Machine-learning estimates, not calculations

ML-estimated r2SCAN+rVV10 predicts that a film of Au(111) on NbN(110) (remark: this method has passed no lab check, and failed one on pairs that react) has an ideal work of separation (W_sep) of 2.66 J m-2.